ML estimates for real and hypothetical materials (not first-principles results).

| Crystal | Space group | Case | Theory | Remark | Result |
|---|---|---|---|---|---|
| amorphous Si70Ta25Y5 oxide | - | - | ML-HSE | a learned potential made the glass | predicted bandgap with tail states 5.24 eV |
| RbZn(SO₄)F | C2/c | (0 1 0) slab, from the bulk band edges | ML-HSE | - | ionization potential (IP) 8.34 eV |
| PbCa₂Ti₂O₈ | R-3 | - | ML-r²SCAN+U | - | rigidity modulus 46.8 GPa |
| Fm-3m mercuric fluoride (110) covered by R-3m cesium oxide (10-14) | - | - | ML-r²SCAN+rVV10 | this method failed a lab check | work of separation 1.45 J/m² |